Surrogate-model predictions

surrogate DFT-HSE06 gives a pair made of a Sr substitutional on Zn and a Nb substitutional on Zn in ZnO a complex binding energy for Nb_Zn^2+ + Sr_Zn^0 ⇌ (Nb_Zn–Sr_Zn)^2+ (positive = bound) of 0.1 eV.

ML-DFT-HSE06 predicts that a pair made of a Ge substitutional on B and a C substitutional on B in c-BN has a complex binding energy for C_B^+ + Ge_B^+ ⇌ (C_B–Ge_B)^2+ (positive = bound) of -0.67 eV.

estimated DFT-HSE06 gives a pair made of a Zn substitutional on Zr and a Li substitutional on Zr in monoclinic ZrO2 [P2_1/c] a complex binding energy for Li_Zr^- + Zn_Zr^0 ⇌ (Li_Zr–Zn_Zr)^- (positive = bound) of 1.3 eV.

ML-DFT-HSE06 gives a pair made of interstitial Fe and a Ti substitutional on Hf in m-HfO2 a complex binding energy for Ti_Hf^0 + Fe_i^3+ ⇌ (Ti_Hf–Fe_i)^3+ (positive = bound) of 0.45 eV.

ML-DFT-HSE06 predicts that a pair made of interstitial K and a Cl substitutional on O in cubic Y2O3 has a complex binding energy for Cl_O^3+ + K_i^+ ⇌ (Cl_O–K_i)^4+ (positive = bound) of -0.6 eV.

surrogate DFT-HSE06 predicts that a pair made of a N substitutional on Te and a La substitutional on Zn in ZnTe has a complex binding energy for EF = Ev + Eg/2 (positive = bound) of 0.85 eV.

ML-predicted DFT-HSE06 predicts that a pair made of a Ga vacancy defect and a Se substitutional on As in GaAs has a complex binding energy for neutral defects (positive = bound) of 2.01 eV.

surrogate DFT-HSE06 gives a pair made of a Zr substitutional on Si and a Sc substitutional on Si in alpha-quartz SiO2 [P3_221] a complex binding energy for p-type limit, EF = Ev (positive = bound) of 0.67 eV.

surrogate DFT-HSE06 gives Ti on Mo's site next to Ti on Mo's site in 2H-MoS2 [P63/mmc] a complex binding energy for EF = Ev + Eg/2 (positive = bound) of -0.26 eV.

ML-DFT-HSE06 gives a pair made of interstitial Be and a substitutional C atom in Ge a complex binding energy for C_Ge^0 + Be_i^0 ⇌ (C_Ge–Be_i)^0 (positive = bound) of 0.95 eV.

estimated DFT-HSE06 gives a pair made of interstitial Ni and a W substitutional on Ge in rutile GeO2 a complex binding energy for EF = Ev + Eg/2 (positive = bound) of -0.75 eV.

ML-predicted DFT-HSE06 predicts that a pair made of a Si vacancy defect and a Se substitutional on C in 4H-SiC [P6_3mc] has a complex binding energy for Se_C^+ + Vac_Si^2- ⇌ (Se_C–Vac_Si)^- (positive = bound) of 5.48 eV.

estimated DFT-HSE06 gives a pair made of interstitial H and a B substitutional on Zn in sphalerite (ZnS) a complex binding energy for B_Zn^+ + H_i^- ⇌ (B_Zn–H_i)^0 (positive = bound) of 1.6 eV.

ML-DFT-HSE06 predicts that a pair made of a W substitutional on Ga and a Sn substitutional on Ga in GaN has a complex binding energy for Sn_Ga^+ + W_Ga^0 + e⁻ ⇌ (Sn_Ga–W_Ga)^0 (positive = bound) of 0.12 eV.

ML-DFT-HSE06 predicts that a pair made of an I substitutional on O and a Be substitutional on Sn in tetragonal SnO has a complex binding energy for Be_Sn^- + I_O^+ ⇌ (Be_Sn–I_O)^0 (positive = bound) of 1.13 eV.

ML-predicted DFT-HSE06 gives a vacancy of O next to interstitial Cu in bixbyite In2O3 [Ia-3] a complex binding energy for Vac_O^+ + Cu_i^+ + e⁻ ⇌ (Vac_O–Cu_i)^+ (positive = bound) of 0.73 eV.

ML-predicted DFT-HSE06 gives a pair made of interstitial C and a Be substitutional on Al in α-Al2O3 a complex binding energy for Be_Al^- + C_i^2- ⇌ (Be_Al–C_i)^3- (positive = bound) of -0.38 eV.

ML-predicted DFT-HSE06 predicts that In on Ga's site next to interstitial Ni in zinc-blende GaP [F-43m] has a complex binding energy for In_Ga^0 + Ni_i^2+ ⇌ (In_Ga–Ni_i)^2+ (positive = bound) of 0.03 eV.

ML-estimated DFT-HSE06 predicts that a pair made of interstitial vanadium and interstitial Fe in Si has a complex binding energy for Fe_i^+ + vanadium_i^+ ⇌ (Fe_i–vanadium_i)^2+ (positive = bound) of 0.24 eV.

ML-estimated DFT-HSE06 predicts that a pair made of an O self-interstitial and a F substitutional on O in MgO has a complex binding energy for F_O^+ + O_i^+ ⇌ (F_O–O_i)^2+ (positive = bound) of -0.37 eV.

ML-DFT-HSE06 predicts that Fe on Hf's site next to interstitial F in HfZrO4 [Pc] (an ordered alloy) has a complex binding energy for Fe_Hf^2- + F_i^- ⇌ (Fe_Hf–F_i)^3- (positive = bound) of 0.04 eV.

ML-estimated DFT-HSE06 predicts that a pair made of interstitial C and a Be substitutional on Sc in cubic Sc2O3 [Ia-3] has a complex binding energy for neutral defects (positive = bound) of 4.17 eV.

surrogate DFT-HSE06 gives a pair made of a F self-interstitial and a C substitutional on F in α-CaF2 a complex binding energy for C_F^+ + F_i^- ⇌ (C_F–F_i)^0 (positive = bound) of 2.51 eV.

estimated DFT-HSE06 gives As on O's site next to interstitial H in Cu2O [Pn-3m] a complex binding energy for As_O^0 + H_i^0 ⇌ (As_O–H_i)^0 (positive = bound) of 1.15 eV.

surrogate DFT-HSE06 gives a pair made of a Te substitutional on As and a Fe substitutional on Ga in CuAu-I ordered In0.5Ga0.5As (alloy with ordered site occupancy) a complex binding energy for Fe_Ga^- + Te_As^+ ⇌ (Fe_Ga–Te_As)^0 (positive = bound) of 0.54 eV.

ML-estimated DFT-HSE06 gives a pair made of a Sb substitutional on Al and a F substitutional on O in rhombohedral LaAlO3 a complex binding energy for F_O^+ + Sb_Al^0 + 2 e⁻ ⇌ (F_O–Sb_Al)^- (positive = bound) of 0.74 eV.

ML-DFT-HSE06 predicts that a pair made of interstitial Co and an Y substitutional on Sn in tetragonal rutile SnO2 has a complex binding energy for EF = Ev + Eg/2 (positive = bound) of 1.25 eV.

ML-estimated DFT-HSE06 predicts that Al on Sr's site next to N on O's site in tetragonal SrTiO3 [I4/mcm] has a complex binding energy for Al_Sr^+ + N_O^- ⇌ (Al_Sr–N_O)^0 (positive = bound) of 0.17 eV.

estimated DFT-HSE06 predicts that a pair made of interstitial K and a Sr substitutional on W in 2H-WSe2 has a complex binding energy for Sr_W^3- + K_i^+ ⇌ (Sr_W–K_i)^2- (positive = bound) of 1.19 eV.

surrogate DFT-HSE06 predicts that a pair made of interstitial Be and antisite Ga on the Zn sublattice in InGaZnO4 [P2/m] (alloy with ordered site occupancy) has a complex binding energy for n-type limit, EF = Ec (positive = bound) of -0.63 eV.

ML-estimated DFT-HSE06 predicts that a pair made of interstitial F and an In substitutional on Ga in GaSb has a complex binding energy for In_Ga^0 + F_i^+ ⇌ (In_Ga–F_i)^+ (positive = bound) of -0.05 eV.

ML-predicted DFT-HSE06 gives F on S's site next to Sb on W's site in 2H-WS2 [P63/mmc] a complex binding energy for F_S^0 + Sb_W^- ⇌ (F_S–Sb_W)^- (positive = bound) of 0.46 eV.